# ML estimates for possibly hypothetical materials (not simulated directly)

Crystal	Symmetry	Method	Daylight through a 10 nm film [%]
cubic Au4InZn12	#204	ML-r2SCAN meta-GGA	16
LaSrAu2Ga2	P-3m1	ML-r2SCAN meta-GGA	42
tetragonal Ti3V2Zn	#123	ML-r2SCAN meta-GGA	24
orthorhombic Ni2SiSb	#59	ML-r2SCAN meta-GGA	28
La2RhPtGe4	Amm2	ML-r2SCAN meta-GGA	32
hexagonal NdTi12Si6P3S4	#187	ML-r2SCAN meta-GGA	26
orthorhombic HfTa3TiCu24Pd3	#25	ML-r2SCAN meta-GGA	21
rhombohedral Y3Ir8Zn	#160	ML-r2SCAN meta-GGA	13
hexagonal Mg4ZnPN2	#187	ML-r2SCAN meta-GGA	65
tetragonal TiAu4Si2	#136	ML-r2SCAN meta-GGA	21
tetragonal Sr4ZrTcAu8C6	#115	ML-r2SCAN meta-GGA	38
orthorhombic Zr3Ni3C	#44	ML-r2SCAN meta-GGA	22